Approximate values from a learned model (not first-principles results).

ML-r²SCAN run on Sr2PaVS6 (P21/c), (001) surface, from the bulk band edges finished: ionization potential (IP) = 4.4 eV
ML-r²SCAN run on PbSr2O3 (10-11) (R-3m, No. 166), from the bulk band edges finished: ionization potential (IP) = 3.7 eV
ML-HSE run on Cs2CuAuO2 (103) (P42/mnm, No. 136), from the bulk band edges finished: ionization potential (IP) = 3.7 eV
ML-HSE run on Ca4Mg5Te3Pt3O24 (-212) (P-1, No. 2), from the bulk band edges finished: ionization potential (IP) = 7.2 eV
ML-HSE run on RaGeO3 (011) (P212121, No. 19), from the bulk band edges finished: ionization potential (IP) = 6.2 eV
ML-HSE run on Ca2Ti2O5Br2 (001) (I4/mmm, No. 139), from the bulk band edges finished: ionization potential (IP) = 7.6 eV
ML-r²SCAN run on Zn3MgTa2O9 (01-12) (P-3m1, No. 164), from the bulk band edges finished: ionization potential (IP) = 6.9 eV
ML-r²SCAN run on CsSiB3O7 (100) (Pna21, No. 33), from the bulk band edges finished: ionization potential (IP) = 7.4 eV